Estimates from a network trained on simulations for known or invented materials (not calculations)

Calculations on GaP0.3125Sb0.6875/Si0.625Ge0.375 on GaAs(110) with ML-HSE06+SOC (remark: this method failed a lab check) yield a valence band offset of GaP₀.₃₁₂₅Sb₀.₆₈₇₅ with respect to Si₀.₆₂₅Ge₀.₃₇₅ of 0.58 eV.
With ML-HSE06+SOC, we obtain for the interface of In₀.₂₅Ga₀.₇₅As₀.₈₁₂₅P₀.₁₈₇₅ with AlGaAs (Al content 93.75%) on GaAs(001) (remark: this method failed a lab check) a valence band offset of In₀.₂₅Ga₀.₇₅As₀.₈₁₂₅P₀.₁₈₇₅ with respect to Al₀.₉₃₇₅Ga₀.₀₆₂₅As of 0.54 eV.
Calculations on the interface of In₀.₃₁₂₅Ga₀.₆₈₇₅As₀.₃₁₂₅Sb₀.₆₈₇₅ with InSb on InAs(001) with ML-HSE06+SOC (remark: this method failed a lab check) yield a valence band offset of In₀.₃₁₂₅Ga₀.₆₈₇₅As₀.₃₁₂₅Sb₀.₆₈₇₅ with respect to InSb of -0.42 eV.
With ML-HSE06+SOC, we obtain for the interface of InAlP (In content 18.75%) with In₀.₀₆₂₅Ga₀.₉₃₇₅As₀.₀₆₂₅Sb₀.₉₃₇₅ on InP(001) (remark: this method failed a lab check) a valence band offset of In₀.₁₈₇₅Al₀.₈₁₂₅P with respect to In₀.₀₆₂₅Ga₀.₉₃₇₅As₀.₀₆₂₅Sb₀.₉₃₇₅ of -1.40 eV.